Machine-learning estimates, not calculations

Ta₂C(0001) covered by LiTl(111) by ML-estimated r²SCAN+rVV10 => work of separation 2.56 J/m2
Ru₄Si₃(001) covered by K(100) by ML-estimated r²SCAN+rVV10 => work of separation 1.23 J/m2
Al₂Ge₂O₇(110) covered by Ru(0001) by ML-estimated r²SCAN+rVV10 (remark: this method failed a lab check: work of separation) => work of separation 1.16 J/m2
P63/m Nb3Se4(10-10) on P-4m2 AlGaAs2(112) [zincblende (110)] by ML-estimated r²SCAN+rVV10 (remark: this method failed a lab check: work of separation) => work of separation 0.95 J/m2
K₂MgH₄(001) covered by CuAl(101̄) by ML-estimated r²SCAN+rVV10 (remark: this method failed a lab check: work of separation) => work of separation 0.93 J/m2
P6/mmm YGa2(0001) on I-42d CuInSe2(101) by ML-estimated r²SCAN+rVV10 (remark: this method failed a lab check: work of separation) => work of separation 2.68 J/m2
BaAgP(101̄0) covered by MnGa(001) by ML-estimated r²SCAN+rVV10 (remark: this method failed a lab check: work of separation) => work of separation 1.66 J/m2
NaCl(110) covered by DyCl₃(001) by ML-estimated r²SCAN+rVV10 => work of separation 0.18 J/m2
Te₂O₅(001) covered by Sr₃P₂O₈(0001) by ML-estimated r²SCAN+rVV10 => work of separation 0.56 J/m2
YB₄(100) covered by Pd₃Te₂(021) by ML-estimated r²SCAN+rVV10 => work of separation 2.56 J/m2
NbTe₄(100) covered by Ti₅Se₄(100) by ML-estimated r²SCAN+rVV10 => work of separation 0.63 J/m2
Mo₂B(101) covered by Hf₅Te₄(100) by ML-estimated r²SCAN+rVV10 => work of separation 2.15 J/m2
Bi₂GeO₅(100) covered by Pd₇Se₂(101̄) by ML-estimated r²SCAN+rVV10 (remark: this method failed a lab check: work of separation) => work of separation 1.18 J/m2
CaSe(100) covered by VB(010) by ML-estimated r²SCAN+rVV10 (remark: this method failed a lab check: work of separation) => work of separation 1.4 J/m2
I4/mcm TiSb2(110) on P63mc BeO(11-20) by ML-estimated r²SCAN+rVV10 (remark: this method failed a lab check: work of separation) => work of separation 0.31 J/m2
P4/nmm CuMnAs(100) on P63/mmc BN(0001) by ML-estimated r²SCAN+rVV10 (remark: this method failed a lab check: work of separation) => work of separation 0.35 J/m2
MgB₂(0001) covered by SrRuO₃(100) by ML-estimated r²SCAN+rVV10 => work of separation 2.98 J/m2
interface between Tl(0001) and Cu₂O(111) (cuprite type) by ML-estimated r²SCAN+rVV10 (remark: this method failed a lab check: a work of adhesion's change between two substrates) => work of separation 1.22 J/m2
Cmcm ScGe(111) on P63mc GaN(10-10) by ML-estimated r²SCAN+rVV10 (remark: this method failed a lab check: work of separation) => work of separation 1.81 J/m2
TbMg(111) covered by PrHg(111) by ML-estimated r²SCAN+rVV10 => work of separation 2.52 J/m2
TlBr(100) covered by TaAs(001) by ML-estimated r²SCAN+rVV10 (remark: this method failed a lab check: work of separation) => work of separation 0.32 J/m2
NbTe₄(110) covered by Rh₂P(110) by ML-estimated r²SCAN+rVV10 => work of separation 1.37 J/m2
WSe₂(0001) covered by Ir(111) by ML-estimated r²SCAN+rVV10 (remark: this method failed a lab check: work of separation) => work of separation 1.02 J/m2
PtGe₂(010) covered by NdHg(110) by ML-estimated r²SCAN+rVV10 => work of separation 2.09 J/m2